ML-r²SCAN+rVV10 with HSE06 band edges predicts that Mo(110) on LaOBr(001) (matlockite type) has an n-type Schottky barrier of 1.2 eV.
ML-r²SCAN+rVV10 with HSE06 band edges predicts that Ru(0001) on LaGaO$_3$(100) (orthorhombic perovskite type) has an n-type Schottky barrier of 2.1 eV.
ML-r²SCAN+rVV10 with HSE06 band edges predicts that Ta(110) on ZnO(10$\bar{1}$0) (wurtzite type) has an n-type Schottky barrier of -0.3 eV.
ML-r²SCAN+rVV10 with HSE06 band edges gives TiAl(101) on Bi$_2$O$_3$($\bar{1}$01) (bismite type) an n-type Schottky barrier of 1.0 eV.
ML-r²SCAN+rVV10 with HSE06 band edges predicts that TiAl(101) on Na2O(111) (antifluorite structure) has an n-type Schottky barrier of 2.4 eV.
ML-r²SCAN+rVV10 with HSE06 band edges predicts that Ni(111) on Nb$_2$O$_5$(111) (B-type pentoxide type) has an n-type Schottky barrier of 0.6 eV.
ML-r²SCAN+rVV10 with HSE06 band edges predicts that Ni(001) on BaSO$_4$(001) (baryte type) has an n-type Schottky barrier of 3.9 eV.
ML-r²SCAN+rVV10 with HSE06 band edges predicts that Ga(010) on LiF(001) (rock salt type) has an n-type Schottky barrier of 6.4 eV.